Estimated by a model fitted to DFT

According to surrogate r2SCAN+rVV10, Fmmm Cs2P3(111) on Fm-3m BaS(100) has a work of separation (WoS) of 0.27 J/m2.

At the surrogate r2SCAN+rVV10 level, the CoAl(110)/CdF2(110) interface (remark: this method failed a lab check: a work of adhesion's change between two substrates) shows an interfacial cleavage energy of 1.31 J/m2.

At the surrogate r2SCAN+rVV10 level, NaTl-type LiGa(110) grown on δ-ZnCl2(010) (remark: this method failed a lab check: work of separation) shows a work of separation (WoS) of 1.04 J/m2.

At the surrogate r2SCAN+rVV10 level, A15 Nb3Au(100) grown on cubic InP(100) (remark: this method failed a lab check: work of separation) shows a work of separation (WoS) of 3.32 J/m2.

At the surrogate r2SCAN+rVV10 level, tetragonal TaMoN(001) grown on rhombohedral PdCoO2(0001) shows a work of separation (WoS) of 3.53 J/m2.

At the surrogate r2SCAN+rVV10 level, L10 NbIr(101) grown on hexagonal YCu5(11-21) shows a work of separation (WoS) of 3.53 J/m2.

According to surrogate r2SCAN+rVV10, the Sn(100)/PbF2(111) interface (remark: this method failed a lab check: a work of adhesion's change between two substrates) has an interfacial cleavage energy of 0.44 J/m2.

At the surrogate r2SCAN+rVV10 level, cubic TaC(100) grown on cubic InSb(110) (remark: this method failed a lab check: work of separation) shows a work of separation (WoS) of 0.8 J/m2.

According to surrogate r2SCAN+rVV10, the Bi(0001)/Ta2B(101) interface (remark: this method has passed no lab check, and failed one on pairs that react) has an interfacial cleavage energy of 2.01 J/m2.

According to surrogate r2SCAN+rVV10, AlB2-type YSi2(11-20) grown on cubic CdF2(110) (remark: this method failed a lab check: work of separation) has a work of separation (WoS) of 1.32 J/m2.

At the surrogate r2SCAN+rVV10 level, cubic La(111) grown on tetragonal Hf3Te2(001) shows a work of separation (WoS) of 1.34 J/m2.

According to surrogate r2SCAN+rVV10, the Ce(111)/CaF2(110) interface (remark: this method failed a lab check: a work of adhesion's change between two substrates) has an interfacial cleavage energy of 0.95 J/m2.